Rough figures, taken from calculations and perturbed at random

InGaZnO$_{4}$ in P2/m, zinc–vacancy defect pair (Zn$_{Ga}$–V$_{In}$), modeled as an ordered alloy by approximate hybrid DFT (HSE06) (remark: the host may rearrange around Zn_Ga–v_In(-1); Zn_Ga–v_In can rearrange into a lower defect) → binding energy E$_{b}$ (E$_{F}$ = E$_{v}$ + E$_{g}$/2, positive = bound) 0.42 eV
alpha-Al2O3 in R-3c, C on O's site next to C on O's site by approximate hybrid DFT (HSE06) (remark: C_O–C_O(-4) may not be converged; a level of C_O–C_O may be missing) → (2-/4-) transition level above the valence band 6.15 eV
β-Ga$_{2}$O$_{3}$ in C2/m, zinc–gallium defect pair (Zn$_{Ga}$–Ga$_{i}$) by approximate hybrid DFT (HSE06) → binding energy E$_{b}$ (Fermi level at the host's own trapped hole's level, positive = bound) 1.31 eV
diamond cubic Si in Fd-3m, Pt on Si's site next to interstitial Na by approximate hybrid DFT (HSE06) → binding energy E$_{b}$ (Pt$_{Si}^{1-}$ + Na$_{i}^{1+}$ + e⁻ ⇌ (Pt$_{Si}$–Na$_{i}$)$^{1-}$, positive = bound) 0.5 eV
cubic GaSb, vacancy on the antimony sublattice by approximate hybrid DFT (HSE06) (remark: v_Sb(-1) can rearrange into a lower defect; v_Sb can rearrange into a lower defect) → (1+/1-) transition level above the valence band 1.12 eV
monoclinic ZrO$_{2}$ in P2$_{1}$/c, oxygen–oxygen defect pair (O$_{i}$–O$_{i}$) by approximate hybrid DFT (HSE06) → binding energy E$_{b}$ (O$_{i}^{2-}$ + O$_{i}^{2-}$ ⇌ (O$_{i}$–O$_{i}$)$^{4-}$, positive = bound) -0.62 eV
rock-salt MgO, H$_{i}$ diffusion, q=+1 by approximate DFT (r2SCAN) → 3D migration barrier 0.43 eV
alpha-GaN, lithium–beryllium defect pair (Li$_{Ga}$–Be$_{i}$) by approximate hybrid DFT (HSE06) (remark: Li_Ga–Be_i(0) can rearrange into a lower defect; Li_Ga–Be_i(0) is lower with its parts further apart; Li_Ga–Be_i can rearrange into a lower defect) → binding energy E$_{b}$ (E$_{F}$ = E$_{v}$ + E$_{g}$/2, positive = bound) 3.61 eV
wurtzite ZnO, Na$_{i}$ diffusion, q=+1 by approximate DFT (r2SCAN) → E$_{mig}$ within the (0 0 1) plane 1.46 eV
rhombohedral LaAlO$_{3}$ in R$\bar{3}$c, calcium–nitrogen defect pair (Ca$_{La}$–N$_{O}$) by approximate hybrid DFT (HSE06) (remark: Ca_La–N_O(+6) may not be converged; Ca_La–N_O(+5) may not be converged) → (6+/5+) transition level below the conduction band 5.4 eV
m-HfO$_{2}$, nitrogen–sulfur defect pair (N$_{O}$–S$_{O}$) by approximate hybrid DFT (HSE06) (remark: a level of N_O–S_O may be missing) → binding energy E$_{b}$ (neutral pair from neutral constituents, positive = bound) 1.04 eV
zinc-blende InP, zinc–vacancy defect pair (Zn$_{In}$–V$_{In}$) by approximate hybrid DFT (HSE06) (remark: Zn_In–v_In(0) can rearrange into a lower defect; the host may rearrange around Zn_In–v_In(0); Zn_In–v_In can rearrange into a lower defect) → (0/3-) transition level above the valence band 1.01 eV